Predictions of a model fitted to DFT for materials that may not exist.

Compound; Method; Remark; Electron barrier [eV]
film of ReO₃ on F-terminated diamond (100); ML-r2SCAN with HSE06 band edges; this method failed a lab check; 1.96
film of RuB₂ on Si (110), with O segregation; ML-r2SCAN with HSE06 band edges; this method failed a lab check; 0.55
MgPd on Si(111); ML-r2SCAN with HSE06 band edges; this method failed a lab check; 0.58
film of ErSb on In₂AsP (110); ML-r2SCAN with HSE06 band edges; "this method failed a lab check; 4f levels left out"; -0.12
film of YS on F-terminated diamond (100); ML-r2SCAN with HSE06 band edges; this method failed a lab check; 0.55
film of Y₃Si₅ on β-Ga₂O₃ (100); ML-r2SCAN with HSE06 band edges; this method failed a lab check; 0.05
film of TaNi₃ on H-terminated diamond (100); ML-r2SCAN with HSE06 band edges; this method failed a lab check; 4.78
AuCu3 on InP(001); ML-r2SCAN with HSE06 band edges; this method failed a lab check; 0.41
In on c-BN(001); ML-r2SCAN with HSE06 band edges; this method failed a lab check; 3.19
film of VNi₃ on CdZnTe₂ (001); ML-r2SCAN with HSE06 band edges; this method failed a lab check; 0.87
film of NiZn on Si (111); ML-r2SCAN with HSE06 band edges; this method failed a lab check; 0.52
VRh on CdTe(110); ML-r2SCAN with HSE06 band edges; this method failed a lab check; 0.07
film of MoRh₃ on c-BN (110); ML-r2SCAN with HSE06 band edges; this method failed a lab check; 3.09
film of HfGa₂ on GaAs (100); ML-r2SCAN with HSE06 band edges; this method failed a lab check; 0.53
film of CaGe₂ on ZnSe (110); ML-r2SCAN with HSE06 band edges; this method failed a lab check; 0.49
film of Mo₃S₄ on Si (111), with In segregation; ML-r2SCAN with HSE06 band edges; this method failed a lab check; 0.43